Machine-learning estimates, not calculations

{"compound": "tetragonal MoO₂ (001)/orthorhombic Fe₃Al₂Si₄ (010)", "method": "ML-predicted r²SCAN+rVV10", "work of separation [J/m²]": 2.39}
{"compound": "tetragonal BaTe₂ (100)/rhombohedral RbSmSe₂ (0001)", "method": "ML-predicted r²SCAN+rVV10", "work of separation [J/m²]": 0.44}
{"compound": "hexagonal LaGa₂ (101̄2)/cubic YPt₃ (100)", "method": "ML-predicted r²SCAN+rVV10", "work of separation [J/m²]": 3.62}
{"compound": "interface between Al (111) and NbC (001)", "method": "ML-predicted r²SCAN+rVV10", "remark": "this method has passed no lab check, and failed one on pairs that react", "work of separation [J/m²]": 1.75}
{"compound": "interface between Ta (110) and C54-structured TiSi₂ (001)", "method": "ML-predicted r²SCAN+rVV10", "remark": "this method has passed no lab check, and failed one on pairs that react", "work of separation [J/m²]": 4.71}
{"compound": "monoclinic Ni₃Sn₄ (001)/orthorhombic KAuO₂ (010)", "method": "ML-predicted r²SCAN+rVV10", "remark": "this method failed a lab check: work of separation", "work of separation [J/m²]": 0.35}
{"compound": "tetragonal MoO₂ (001)/tetragonal PdHg (110)", "method": "ML-predicted r²SCAN+rVV10", "work of separation [J/m²]": 1.18}
{"compound": "orthorhombic Pd₇Se₄ (010)/triclinic HfZrO₄ (101) [baddeleyite (-101)]", "method": "ML-predicted r²SCAN+rVV10", "remark": "this method failed a lab check: work of separation", "work of separation [J/m²]": 1.16}
{"compound": "Pmc21 InGaN2(110) [wurtzite (10-10)] on R-3m KErTe2(10-11)", "method": "ML-predicted r²SCAN+rVV10", "work of separation [J/m²]": 0.77}
{"compound": "tetragonal TiAlN₂ (001) [rock salt (100)]/tetragonal PrSF (001)", "method": "ML-predicted r²SCAN+rVV10", "remark": "this method failed a lab check: work of separation", "work of separation [J/m²]": 1.33}
{"compound": "interface between Ce (111) and MgWO₄ (010)", "method": "ML-predicted r²SCAN+rVV10", "remark": "this method failed a lab check: a work of adhesion's change between two substrates", "work of separation [J/m²]": 1.68}
{"compound": "cubic RuAl (100)/hexagonal Tc (101̄0)", "method": "ML-predicted r²SCAN+rVV10", "work of separation [J/m²]": 5.29}
{"compound": "Im-3m Cr(100) on R-3m RbLuSe2(10-14)", "method": "ML-predicted r²SCAN+rVV10", "remark": "this method failed a lab check: work of separation", "work of separation [J/m²]": 0.86}
{"compound": "hexagonal NbN (101̄0)/cubic SrMg (100)", "method": "ML-predicted r²SCAN+rVV10", "work of separation [J/m²]": 2.12}
{"compound": "Fm-3m Au(111) on I-42d CuPN2(100)", "method": "ML-predicted r²SCAN+rVV10", "remark": "this method failed a lab check: work of separation", "work of separation [J/m²]": 1.8}
{"compound": "R-3m Ti8C5(01-12) on Pa-3 ZnSe2(100)", "method": "ML-predicted r²SCAN+rVV10", "remark": "this method failed a lab check: work of separation", "work of separation [J/m²]": 3.37}
{"compound": "R-3m PdCoO2(01-15) on R-3m RbHoS2(0001)", "method": "ML-predicted r²SCAN+rVV10", "remark": "this method failed a lab check: work of separation", "work of separation [J/m²]": 0.66}
{"compound": "hexagonal NbN (101̄0)/L10 MnPt (001)", "method": "ML-predicted r²SCAN+rVV10", "work of separation [J/m²]": 3.68}
{"compound": "interface between Cu (111) and MoB₂ (011̄2)", "method": "ML-predicted r²SCAN+rVV10", "remark": "this method has passed no lab check, and failed one on pairs that react", "work of separation [J/m²]": 3.23}
{"compound": "fluorite-type NiSi₂ (110)/cubic CsAu (110)", "method": "ML-predicted r²SCAN+rVV10", "remark": "this method failed a lab check: work of separation", "work of separation [J/m²]": 0.94}
{"compound": "hexagonal NbB₂ (0001)/cubic MgSe₂ (100)", "method": "ML-predicted r²SCAN+rVV10", "remark": "this method failed a lab check: work of separation", "work of separation [J/m²]": 3.13}
{"compound": "TaN (101̄1) (P6̄m2)/rhombohedral KHoS₂ (101̄4)", "method": "ML-predicted r²SCAN+rVV10", "remark": "this method failed a lab check: work of separation", "work of separation [J/m²]": 2.07}
{"compound": "tetragonal Ti₃Ge (101)/rhombohedral PdCoO₂ (0001)", "method": "ML-predicted r²SCAN+rVV10", "work of separation [J/m²]": 5.4}
{"compound": "L21 Co₂FeSi (111)/hexagonal AlB₂ (0001)", "method": "ML-predicted r²SCAN+rVV10", "work of separation [J/m²]": 4.12}
{"compound": "hexagonal Zr₅Ge₃ (101̄0)/α-W (100)", "method": "ML-predicted r²SCAN+rVV10", "work of separation [J/m²]": 4.93}
{"compound": "Pnma Co2Si(101) on I4/mcm Ta2B(101)", "method": "ML-predicted r²SCAN+rVV10", "work of separation [J/m²]": 5.36}
{"compound": "Pm-3m YbIn(100) on Cmcm V2B3(010)", "method": "ML-predicted r²SCAN+rVV10", "work of separation [J/m²]": 3.15}
{"compound": "tetragonal Hf₂Si (101)/monoclinic Ta₂O₅ (110)", "method": "ML-predicted r²SCAN+rVV10", "remark": "this method failed a lab check: work of separation", "work of separation [J/m²]": 2.08}
{"compound": "α-Pt₂Si (100)/rhombohedral NiS (101̄1)", "method": "ML-predicted r²SCAN+rVV10", "work of separation [J/m²]": 1.68}
{"compound": "fcc Rh (111)/triclinic Te₃SeO₈ (001)", "method": "ML-predicted r²SCAN+rVV10", "remark": "this method failed a lab check: work of separation", "work of separation [J/m²]": 0.9}
{"compound": "P6/mmm NbB2(0001) on Pm-3m NdZn(100)", "method": "ML-predicted r²SCAN+rVV10", "work of separation [J/m²]": 3.7}
{"compound": "B2 YAg (111)/bcc Nb (100)", "method": "ML-predicted r²SCAN+rVV10", "work of separation [J/m²]": 2.7}